Surrogate-model predictions for possibly hypothetical materials (not first-principles results).

With ML-r2SCAN meta-GGA, we obtain for a neutral vacancy on the O sublattice in SnIr₂Ti₃O (No. 227) (oxygen-rich environment) a formation energy of 5.50 eV.
Calculations on the TiAl₂MnO₆ (0001) surface (No. 146) (from the bulk band edges) with ML-r²SCAN+U yield an ionization potential of 4.71 eV.
With ML-r²SCAN+rVV10 with HSE06 band edges, we obtain for a H interstitial in AgRbSe₄ (No. 19) (remark: further charges may be stable) a transition level ε(0/1-) measured from the VBM of 0.96 eV.
Calculations on C₄H₁₄N₂O₁₀Po₂V₂ (No. 2) with ML-r²SCAN+U+rVV10 (remark: without LO-TO splitting) yield a highest optical phonon frequency at Γ of 3481 cm⁻¹.
With ML-r²SCAN with HSE06's shift, we obtain for a-Si–C–Te–S (11 at.% Si, 26 at.% C, 45 at.% Te and 18 at.% S) (remark: a learned potential made the glass; this method failed a lab check) an estimated E_Tauc of 1.06 eV.
With ML-r²SCAN+rVV10 with HSE06 band edges, we obtain for the SiO₂(011̄1) [P3₂21]/CaSnO₃(100) [Pnma] heterojunction, fit 2 a VBO (SiO₂ relative to CaSnO₃) of -0.80 eV.
Calculations on TiV4Al2Ir3 (R-3m) with ML-r2SCAN meta-GGA yield a ρ(300 K) of 32.2 uOhm cm.
With ML-r²SCAN with HSE06 band edges, we obtain for the YH₂/Si(001) interface (remark: this method failed a lab check) an electron barrier height of 0.08 eV.
With ML-r²SCAN with HSE06's shift, we obtain for amorphous Si50Al25Sc25 oxynitride with 68% N (remark: a learned potential made the glass; this method failed a lab check) an estimated E_Tauc of 4.15 eV.
With ML-r²SCAN+rVV10 with HSE06 band edges, we obtain for Pmmn Ag3Sn(001) on I-42m Cu2HgGeS4(103) (remark: this method failed a lab check) an electron barrier height of 0.36 eV.
With ML-r²SCAN+rVV10 with HSE06 band edges, we obtain for Fm-3m Au(110) on Fm-3m SrS(100) (remark: this method failed a lab check) an electron barrier height of 1.33 eV.
With ML-r²SCAN+rVV10 with HSE06 band edges, we obtain for the Co(0001)/KCl(001) (rock salt type) interface an electron barrier height of 2.78 eV.
Calculations on Zn₉Co₂Au (No. 141) with ML-r2SCAN meta-GGA yield an estimated electronic band gap of 0.00 eV.
Calculations on TiGe₂O₆ (No. 136) (temperature: 300) with ML-r2SCAN meta-GGA yield a lattice contribution to the thermal conductivity at room temperature (directional average, single isotope per element, r2SCAN + BTE) of 17.6 W/m·K.
Calculations on Nb₂Sr₄O₉ (No. 174) (temperature: 300) with ML-r2SCAN meta-GGA yield a lattice contribution to the thermal conductivity at room temperature (directional average, single isotope per element, r2SCAN + BTE) of 1.47 W/m·K.
Calculations on BiFeZr₄ (No. 15) with ML-r2SCAN meta-GGA yield an elastic shear modulus of 35.3 GPa.
With ML-RPBE, we obtain for the Ga₄RbAs₂ (201) surface (No. 65) a Cl adsorption energy (RPBE) of -1.12 eV.
With ML-r²SCAN+rVV10, we obtain for the (201) surface of Ag2CaO(CO3) (Pmma) an ionization potential of 4.93 eV.
With ML-HSE06 hybrid DFT, we obtain for ZrGaNaO₄ (No. 26) an estimated electronic band gap of 4.95 eV.
Calculations on the (103) surface of Mg4Ag5Cd (P4/mmm) with ML-r2SCAN meta-GGA yield a surface formation energy of 0.96 J m-2.
Calculations on Cr₂MgSe₄ (No. 44) (temperature: 300) with ML-r2SCAN meta-GGA yield a lattice contribution to the thermal conductivity at room temperature (directional average, single isotope per element, r2SCAN + BTE) of 10.3 W/m·K.
With ML-RPBE, we obtain for the CoMn₃Ge₂ (100) surface (No. 72) a RPBE adsorption energy of OH of -0.39 eV.
With ML-r²SCAN+rVV10 with HSE06 band edges, we obtain for an As-on-Te substitution in SnBiLiTe₃ (No. 156) (in the growth regime where the defect forms most readily) (remark: further charges may be stable) a defect formation energy with E_F halfway between the VBM and CBM of 0.14 eV.
Calculations on Pbcn Mo2C(101) on Ibam SiS2(010) with ML-r²SCAN+rVV10 (remark: this method failed a lab check) yield a work of separation of 1.64 J m-2.
With ML-HSE06 hybrid DFT, we obtain for MgAg₂Cs₂N₂ (No. 12) an estimated electronic band gap of 1.70 eV.
With ML-r²SCAN+rVV10, we obtain for SnK₂Cs₃P₃ (No. 14) (temperature: 300) a lattice contribution to the thermal conductivity at room temperature (directional average, single isotope per element, r2SCAN + BTE) of 0.41 W/m·K.
Calculations on an YPt₂(100) [Fd3̄m]/TbAs(100) [Fm3̄m] stack with ML-r²SCAN+rVV10 (remark: this method failed a lab check) yield a work of separation of 1.90 J m-2.
With ML-r²SCAN+rVV10, we obtain for 1L Bi₂Te₃/graphite a rigid work of separation of 0.26 J m-2.
Calculations on the interface of In₀.₇₅Al₀.₁₈₇₅Ga₀.₀₆₂₅P with HgZnSe (Hg fraction 0.375) (substrate: Al₀.₉₃₇₅Ga₀.₀₆₂₅As(110)) with ML-HSE06 + SOC (remark: this method failed a lab check) yield a VBO (In₀.₇₅Al₀.₁₈₇₅Ga₀.₀₆₂₅P relative to Hg₀.₃₇₅Zn₀.₆₂₅Se) of -0.03 eV.
With ML-r2SCAN meta-GGA, we obtain for NiNa₂Cl₄ (No. 139) (temperature: 300) a lattice contribution to the thermal conductivity at room temperature (directional average, single isotope per element, r2SCAN + BTE) of 1.28 W/m·K.
Calculations on the ordered Ge₀.₉Si₀.₁ (100) surface (No. 119) (from the bulk band edges) with ML-r2SCAN meta-GGA yield an ionization potential of 4.81 eV.
With ML-r2SCAN meta-GGA, we obtain for the BiAsSe₃ (0001) surface (No. 160) an ionization potential of 5.76 eV.